Learned estimates of DFT results for real and hypothetical materials (not calculations).

Task: estimate the ML-r2SCAN result for Ca3YCo3Si4 [#8].
Answer: DOS at EF 0.512 per eV per atom

Q: What does ML-r2SCAN give for V4Cr2Sn3C3 [#15]?
A: The DOS at EF is 0.592 per eV per atom.

Task: estimate the ML-r2SCAN result for SrFeCo5As4P4 [#6].
Answer: DOS at EF 0.294 per eV per atom

Q: What does ML-r2SCAN give for CeCuPb [#189]?
A: The DOS at EF is 0.128 per eV per atom.

Q: What does ML-r2SCAN give for PbIrO4 [#65]?
A: The DOS at EF is 0.213 per eV per atom.

Q: What does ML-r2SCAN give for Ca2Zn2CuNiAg2 [Cmcm]?
A: The DOS at EF is 0.433 per eV per atom.

Task: estimate the ML-r2SCAN result for Ti4C2SbS [#187].
Answer: DOS at EF 0.456 per eV per atom

Q: What does ML-r2SCAN give for Hf2CoB6 [#55]?
A: The DOS at EF is 0.245 per eV per atom.

Task: estimate the ML-r2SCAN result for Sr5Pd9 [#63].
Answer: DOS at EF 0.313 per eV per atom

Task: estimate the ML-r²SCAN+rVV10 result for Y14Zn2P2S9 [#65].
Answer: DOS at EF 0.403 per eV per atom

Q: What does ML-r2SCAN give for WAg2Si2 [I4/mmm]?
A: The DOS at EF is 0.255 per eV per atom.

Q: What does ML-r2SCAN give for Sc2FeCu4B4W [#217]?
A: The DOS at EF is 0.431 per eV per atom.

Q: What does ML-r2SCAN give for Ti4Fe2MoPd2 [#63]?
A: The DOS at EF is 0.673 per eV per atom.

Q: What does ML-r2SCAN give for BaSrAgSn [#216]?
A: The DOS at EF is 0.75 per eV per atom.

Q: What does ML-r2SCAN give for In9Ge2Pt6Au5 [#191]?
A: The DOS at EF is 0.314 per eV per atom.

Q: What does ML-r2SCAN give for Ca3Nb2Ga9 [#71]?
A: The DOS at EF is 0.409 per eV per atom.

Task: estimate the ML-r2SCAN result for Pd2AgGa2 [#127].
Answer: DOS at EF 0.266 per eV per atom

Q: What does ML-r²SCAN+rVV10 give for BeBi5 [#65]?
A: The DOS at EF is 0.454 per eV per atom.

Q: What does ML-r2SCAN give for CuMnVP4 [#74]?
A: The DOS at EF is 0.331 per eV per atom.

Task: estimate the ML-r2SCAN result for SrLaHf5Sc8Ni5 [#123].
Answer: DOS at EF 0.89 per eV per atom

Q: What does ML-r2SCAN give for CoRh6Ga5 [#65]?
A: The DOS at EF is 0.209 per eV per atom.

Q: What does ML-r2SCAN give for V4AuZnN2 [#187]?
A: The DOS at EF is 0.502 per eV per atom.

Q: What does ML-r2SCAN give for NbCo4Ni [#216]?
A: The DOS at EF is 1.20 per eV per atom.

Task: estimate the ML-r²SCAN+rVV10 result for Ti2ZnFeSe4 [#164].
Answer: DOS at EF 0.450 per eV per atom